Formula  Symmetry  Method  r²SCAN orientation-averaged coefficient of linear thermal expansion at 300 K [ppm/K]
PaFeC2  P4/nmm  ML-r2SCAN, quasi-harmonic to first order  7.5
PbKCsF6  P312, No. 149  ML-r2SCAN, quasi-harmonic to first order  25.8